YSi8O in C2/m by ML-r2SCAN meta-GGA -> hole effective mass 0.45 mₑ
SrIn2SeS3 in P-1 by ML-r2SCAN, averaged at 300 K, over all directions -> average hole effective mass 1.25 mₑ
NaTlC2O4 in Pbam by ML-r2SCAN meta-GGA -> hole effective mass 2.43 mₑ
Mg2MnGeO6 in R3 by ML-r2SCAN+U -> hole effective mass 4.3 mₑ
Li2Mn(CO3)(PO4) in P21/m by ML-r2SCAN+U -> hole effective mass 4.9 mₑ
Cs3K3Tb2Cu6Te21 in Cm by ML-r2SCAN+rVV10 -> hole effective mass 0.67 mₑ
Sr3Se2I2 in C2/m by ML-r2SCAN+rVV10 -> hole effective mass 1.42 mₑ
NiSnGe2O7 in P1 by ML-r2SCAN+U -> hole effective mass 9.1 mₑ
Cs2Nb2InAtCl8 in Fmm2 by ML-r2SCAN+rVV10 -> hole effective mass 1.78 mₑ
Mg3Fe9O16 in P2 by ML-r2SCAN+U -> hole effective mass 5.7 mₑ
NiMo3O8 in P-1 by ML-r2SCAN+U -> hole effective mass 2.66 mₑ
CsK(O2)2 in C2/m by ML-r2SCAN meta-GGA -> hole effective mass 5.2 mₑ
Rb2HfUSe6 in Fm-3m by ML-r2SCAN+rVV10 -> hole effective mass 0.52 mₑ
K2ZrSi3O9 in P63/m by ML-r2SCAN+rVV10 -> hole effective mass 3.9 mₑ
Na3LiTi2O6 in C2/m by ML-r2SCAN meta-GGA -> hole effective mass 2.42 mₑ
RbCaLaSe6Br12 in Ia-3 by ML-r2SCAN+rVV10 -> hole effective mass 5.8 mₑ
K2MgZrSe4 in P2/m by ML-r2SCAN+rVV10 -> hole effective mass 0.73 mₑ
ZnSeO4 in P2/m by ML-r2SCAN+U+rVV10 -> hole effective mass 2.11 mₑ
K2FeTiO4 in Pca21 by ML-r2SCAN+U -> hole effective mass 19.2 mₑ
Sn2Pb4C3O12 in Pca21 by ML-r2SCAN meta-GGA -> hole effective mass 2.26 mₑ
TlAgZrCl6 in P-1 by ML-r2SCAN+rVV10 -> hole effective mass 3.8 mₑ
Bi2Te2Se in R3m by ML-r2SCAN+rVV10 -> hole effective mass 0.39 mₑ
Li8NpO6 in R-3 by ML-r2SCAN meta-GGA -> hole effective mass 38 mₑ
Li4NiF7 in F-43m by ML-r2SCAN+U -> hole effective mass 8.2 mₑ